Rough figures, taken from calculations and perturbed at random.

The approximate DFT-HSE06 value of the binding energy of the complex (neutral defects, positive if bound) for the (Si$_{Ge}$ + Al$_{Ge}$) complex in diamond-cubic Ge is about -0.09 eV.
The value we adopt for the approximate DFT-r2SCAN charge-state transition level (0/-2) referenced to the VBM of the (V$_{P}$ + V$_{In}$) complex in zinc-blende InP is about 0.50 eV.
For the minimum computed energy of the pair at 4.31 Å relative to the pair at its shortest separation (total charge 0) for the (Ga$_{Zr}$ + F$_{O}$) complex in baddeleyite (ZrO$_2$), the approximate DFT-r2SCAN value is about 0.45 eV.
If you need the segregation energy at the most favorable site for Re in Au at 400 K, approximate DFT-r2SCAN gives about -0.1 eV.
Density functional theory with approximate DFT-r2SCAN puts the barrier to long-range migration in three dimensions for migration of the Ag$_{Ru}$–V$_{Ru}$ pair in Ru (#194, hcp) at about 2.4 eV.
Evaluating the shift of ΔE$_v$ and ΔE$_c$ (Ge − Si$_{0.25}$Ge$_{0.75}$) for lead replacing germanium or silicon at the interface between the Ge layer and the Si$_{0.25}$Ge$_{0.75}$(001) substrate (at a coverage of 0.79 × 10¹⁴ atoms cm⁻²) (remark: the alloy is an ordered stand-in) with approximate DFT-r2SCAN gives 0.01 eV.
The approximate DFT-r2SCAN result for the charge-state transition level (0/-2) referenced to the VBM of the (Hf$_{Zr}$ + Ca$_{Zr}$) complex in monoclinic ZrO$_2$ (#14) (remark: the host may rearrange around Ca_Zr–Hf_Zr(0)) is about 0.66 eV.
The value we adopt for the approximate DFT-HSE06 energy of segregation to the interface from within In$_{0.25}$Ga$_{0.75}$N of interstitial Cl at the In$_{0.25}$Ga$_{0.75}$N/GaN(0001) interface (at a coverage of 2.85 × 10¹⁴ atoms cm⁻²) is -0.27 eV.
Applied to interstitial Cu at the Al$_{0.25}$Ga$_{0.75}$N/GaN(0001) interface (at a coverage of 2.85 × 10¹⁴ atoms cm⁻²), approximate DFT-HSE06 gives the energy of segregation to the interface from within Al$_{0.25}$Ga$_{0.75}$N as about -0.03 eV.
The approximate DFT-r2SCAN prediction for the migration energy barrier E$_m$ parallel to the (0 0 1) plane of Zr hopping between interstitial positions in SiC (#186, 4H, net charge +4) is 1.8 eV.
Result for migration of the C$_{O}$–V$_{O}$ pair in ZrSiO$_4$ (#141, zircon-type, doubly negative), approximate DFT-HSE06 level, barrier to long-range migration in three dimensions: about 3.90 eV.
Within the approximate DFT-HSE06 approximation, the metastable charge-state transition level (0/-1) under the CBM for the (V$_{O}$ + V$_{Hf}$) complex in ordered Hf$_{0.5}$Zr$_{0.5}$O$_2$ (#7, alloy with ordered site occupancy) (remark: the host may rearrange around v_Hf–v_O(0)) takes the value about 3.64 eV.
For orthorhombic PdSe$_2$(001) covered by fcc Cu(100) (remark: this method failed a lab check: a barrier's change between two metals on one substrate), the electron barrier height expected from approximate r2SCAN+rVV10 with HSE06 band edges is -0.09 eV.
Method: approximate DFT-r2SCAN; property: minimum computed energy of the pair at 4.57 Å relative to the pair at its shortest separation (total charge +4); structure: the (V$_{O}$ + Si$_{Zn}$) complex in wurtzite ZnO (remark: Si_Zn–v_O(+4) may not be converged); value: -0.02 eV.
